ML-DFT-r2SCAN gives Y4Sb3O (#129) a Drude plasma frequency of 2.47 eV.